Estimates for ideal, clean interfaces

crystal; functional; remark; result
InP(100) (F-43m) on CuInO2(11-20) (R-3m); ML-predicted r2SCAN+rVV10; -; interface separation energy 1.24 J/m2
Nb3Al2C(100) (P4_132) on K2PtCl6(100) (Fm-3m); ML-predicted r2SCAN+rVV10; this method failed a lab check: work of separation; interface separation energy 1.65 J/m2
Al(100) (Fm-3m) on Lu2Ti2O7(100) (Fd-3m); ML-predicted r2SCAN+rVV10; this method failed a lab check: work of separation; interface separation energy 1.33 J/m2
Pm-3n Nb3Pt(111) on Fm-3m Co(100); ML-predicted r2SCAN+rVV10; -; interface separation energy 4.07 J/m2
Fe(110) deposited on Ga2O3(0001) (corundum structure); ML-predicted r2SCAN+rVV10; this method failed a lab check: a work of adhesion's change between two substrates; work of interfacial separation per unit area 1.88 J/m2
MgBr2(0001) (P-3m1) on Cs2PbCl6(111) (Fm-3m); ML-predicted r2SCAN+rVV10; -; interface separation energy 0.2 J/m2
HfB2(0001) (P6/mmm) on GaAs(110) (F-43m); ML-predicted r2SCAN+rVV10; this method failed a lab check: work of separation; interface separation energy 3 J/m2
Ccce AuSn4(001) on P63/mmc Ti(0001); ML-predicted r2SCAN+rVV10; -; interface separation energy 2.97 J/m2
Yb3Si5(10-11) (P-62m) on NbN(100) (Fm-3m); ML-predicted r2SCAN+rVV10; -; interface separation energy 1.35 J/m2
Fm-3m Pt(110) on Cc Ga2Se3(010); ML-predicted r2SCAN+rVV10; this method failed a lab check: work of separation; interface separation energy 2.21 J/m2
Li(111) (Im-3m) on Hf(10-11) (P6_3/mmc); ML-predicted r2SCAN+rVV10; -; interface separation energy 1.85 J/m2
ZrSi2(001) (Cmcm) on CuS(0001) (P6_3/mmc); ML-predicted r2SCAN+rVV10; -; interface separation energy 1.83 J/m2
MnPt(001) (P4/mmm) on PaAs(100) (Fm-3m); ML-predicted r2SCAN+rVV10; -; interface separation energy 3.64 J/m2
CuInTe2(110) (I-42d) on GeS(100) (Pnma); ML-predicted r2SCAN+rVV10; -; interface separation energy 0.26 J/m2
ErSb(100) (Fm-3m) on MoGe2(100) (Pnma); ML-predicted r2SCAN+rVV10; -; interface separation energy 1.51 J/m2
YCu5(10-10) (P6/mmm) on SrV2O6(100) (Pnma); ML-predicted r2SCAN+rVV10; this method failed a lab check: work of separation; interface separation energy 1.56 J/m2
Pbcm TlF(100) on R-3c Cr2O3(01-12); ML-predicted r2SCAN+rVV10; -; interface separation energy 0.52 J/m2
SrHg(110) (Pm-3m) on TmN(100) (Fm-3m); ML-predicted r2SCAN+rVV10; this method failed a lab check: work of separation; interface separation energy 1.16 J/m2
Cr5B3(101) (I4/mcm) on Au(110) (Fm-3m); ML-predicted r2SCAN+rVV10; -; interface separation energy 3.28 J/m2
Cu(100) (Fm-3m) on PbTiO3(100) (Pm-3m); ML-predicted r2SCAN+rVV10; this method failed a lab check: work of separation; interface separation energy 1.38 J/m2
Sn(100) (I4_1/amd) on SrSi6N8(110) (Imm2); ML-predicted r2SCAN+rVV10; this method failed a lab check: work of separation; interface separation energy 1.54 J/m2
Ta(110) (Im-3m) on HoMg(100) (Pm-3m); ML-predicted r2SCAN+rVV10; -; interface separation energy 2.94 J/m2
Ca(111) deposited on Y2SiO5(001) (X2 oxyorthosilicate structure); ML-predicted r2SCAN+rVV10; this method failed a lab check: a work of adhesion's change between two substrates; work of interfacial separation per unit area 1.12 J/m2
SiGe(110) (F-43m) on Sr2NBr(10-14) (R-3m); ML-predicted r2SCAN+rVV10; -; interface separation energy 0.98 J/m2